formula  method  remark  Φ$_{Bn}$ [eV]
P21/m MoTe2(001) on P41212 TeO2(100)  ML-r²SCAN+rVV10 with HSE06 band edges  this method failed a lab check  2.4
hexagonal GaN (0001)B with a body-centered cubic Ta (100) overlayer, coincidence cell 2  ML-r²SCAN+rVV10 with HSE06 band edges  this method failed a lab check  0.5
cubic AlP (110) with a cubic LaCd (100) overlayer  ML-r²SCAN+rVV10 with HSE06 band edges  this method failed a lab check  0.6
monoclinic As$_2$Te$_3$ (001) with a MgCu2-type ScNi$_2$ (100) overlayer  ML-r²SCAN+rVV10 with HSE06 band edges  this method failed a lab check  0.1
rhombohedral BaTiO$_3$ (11$\bar{2}$0) with a cubic HfB$_{12}$ (110) overlayer  ML-r²SCAN+rVV10 with HSE06 band edges  this method failed a lab check  0.3
tetragonal TeO$_2$ (100) with a hexagonal Dy (10$\bar{1}$0) overlayer  ML-r²SCAN+rVV10 with HSE06 band edges  this method failed a lab check; 4f levels left out  1.3
hexagonal BN (0001) with an α-Ti$_3$SiC$_2$ (10$\bar{1}$2) overlayer  ML-r²SCAN+rVV10 with HSE06 band edges  this method failed a lab check  1.9
Fm-3m Rh2P(110) on F-43m BP(110)  ML-r²SCAN+rVV10 with HSE06 band edges  this method failed a lab check  1.3
4H SiC (0001)A with a bct In (110) overlayer, coincidence cell 3  ML-r²SCAN+rVV10 with HSE06 band edges  this method failed a lab check  1.5
P63/mmc Ru(10-11) on Fm-3m PrN(100)  ML-r²SCAN+rVV10 with HSE06 band edges  this method failed a lab check; 4f levels left out  -0.3
tetragonal ZnSiAs$_2$ (110) with a hexagonal Zr$_5$Al$_3$C (10$\bar{1}$0) overlayer  ML-r²SCAN+rVV10 with HSE06 band edges  this method failed a lab check  0.8
Pm-3m ScPt3(110) on I41/amd ZrSiO4(110)  ML-r²SCAN+rVV10 with HSE06 band edges  this method failed a lab check  2.0
cubic GaP (110) with a cubic TiIr$_3$ (111) overlayer  ML-r²SCAN+rVV10 with HSE06 band edges  this method failed a lab check  1.0
monoclinic Cu$_2$GeS$_3$ (010) with a hexagonal TaB$_2$ (0001) overlayer  ML-r²SCAN+rVV10 with HSE06 band edges  this method failed a lab check  0.2
tetragonal BiOF (001) with a L12 Ni$_3$Si (100) overlayer  ML-r²SCAN+rVV10 with HSE06 band edges  this method failed a lab check  0.9
tetragonal MnO$_2$ (100) with a cubic YSe (100) overlayer  ML-r²SCAN+rVV10 with HSE06 band edges  this method failed a lab check  0.2
monoclinic Y$_2$MoO$_6$ (010) with a CsCl-type HoMg (111) overlayer  ML-r²SCAN+rVV10 with HSE06 band edges  this method failed a lab check; 4f levels left out  0.3
P6/mmm AlB2(0001) on C2/m MnPS3(001)  ML-r²SCAN+rVV10 with HSE06 band edges  this method failed a lab check  1.4
P6/mmm ThIr5(0001) on Fm-3m HgF2(111)  ML-r²SCAN+rVV10 with HSE06 band edges  this method failed a lab check  -0.2
tetragonal ScPO$_4$ (110) with a hexagonal Ta$_2$GaC (0001) overlayer  ML-r²SCAN+rVV10 with HSE06 band edges  this method failed a lab check  1.7
antifluorite K$_2$Te (110) with a ζ-Fe2N-type W$_2$C (010) overlayer, coincidence cell 3  ML-r²SCAN+rVV10 with HSE06 band edges  this method failed a lab check  0.6
hexagonal SrAgP (0001) with an α-Ti$_3$SiC$_2$ (0001) overlayer  ML-r²SCAN+rVV10 with HSE06 band edges  this method failed a lab check  0.9
monoclinic Ca$_3$V$_2$O$_8$ (201) with a tetragonal MoO$_2$ (100) overlayer  ML-r²SCAN+rVV10 with HSE06 band edges  this method failed a lab check  2.1
orthorhombic Sr$_3$P$_4$ (010) with a face-centered cubic Pt (111) overlayer  ML-r²SCAN+rVV10 with HSE06 band edges  this method failed a lab check  0.7